Rough figures, taken from calculations and perturbed at random

We ran approximate HSE06 on a nearest-neighbor pair of Si in place of one Zr atom and Ga replacing a Zr atom in monoclinic ZrO2 (remark: the host may rearrange around Ga_Zr–Si_Zr(+1)) and found that its energy lowering upon pairing, Ga_Zr(0) + Si_Zr(+1) → Ga_Zr–Si_Zr(+1) is 0.97 eV.